Estimates, from a fitted model

Columns: ML-estimated formation energy [eV/atom]; ML-estimated thermal conductivity [W/(cm K)]; ML-estimated bulk modulus [GPa]; ML-estimated atomic volume Ω [Å³]; ML-estimated Debye temperature θ_D [K]
BaCo12O19: -1.40, 0.075, 190, 9.65, 550
Ti3Te4: -0.85, 0.0154, 54, 24.1, 230
Zr5Al3: -0.47, 0.078, 100, 20.5, 350
Y3N0.998O0.1: -1.09, 0.0489, 79, 22.7, 330
ErH3: -0.62, 0.067, 90, 9.24, 420
In3Hf: -0.23, 0.497, 80, 22.1, 260
Sb2Se16Ta3Tl11: -0.50, 0.00290, 25, 29.0, 120
Zn4Cr6O13: -2.26, 0.082, 200, 10.35, 580
K2Co3WCl12: -1.33, 0.0114, 18, 24.9, 170
Co5OPt3: -0.29, 0.290, 220, 12.45, 310
Mg(GaH4)2 (P-3m1): 0.00, 0.0455, 12, 13.58, 280
Ag7H5: 0.18, 0.307, 66, 12.01, 210
Ni17Si4: -0.36, 0.273, 210, 10.76, 420
Fe1.9La0.1O3: -1.82, 0.074, 200, 10.44, 560
Mo2Se3: -0.63, 0.0331, 64, 19.42, 240
Mg5Au3: -0.46, 0.61, 70, 18.85, 230
ZrF2 (I4/mmm, #139): -3.27, 0.069, 80, 13.00, 380
BaNaF3 (Pnma, #62): -3.71, 0.0219, 54, 15.64, 340
FeBi2Te4: -0.18, 0.0138, 28, 30.4, 150
OsH8O8: -0.95, 0.0197, 17, 9.72, 280
Li3Sn2: -0.37, 0.195, 32, 19.71, 270
Ag4MgO2F2: -1.27, 0.0158, 80, 14.03, 200
Ag12P4S13: -0.24, 0.00352, 35, 20.6, 160
As3Ru4: -0.26, 0.054, 190, 14.88, 330
Al4Tl2CoCuO9: -2.37, 0.0266, 80, 14.17, 350
CeNiO3: -2.69, 0.056, 170, 11.68, 440
La3NiS (Cmcm, #63): -1.01, 0.064, 55, 27.3, 200
C12I10O: 0.24, 0.0170, 12, 24.9, 140
Rb3AgTe2: -0.96, 0.0084, 15, 44.3, 120
Pr2Pd2O7: -2.07, 0.0436, 170, 12.64, 440
CeAgTe2: -1.15, 0.0097, 47, 29.7, 180
Ba2ScMg3O7: -3.22, 0.0237, 110, 13.46, 480